amorphous Al54Ti32Hf14 oxide / ML-r²SCAN+rVV10 (remark: a learned potential made the glass) / ρ: 4.55 g/cm^3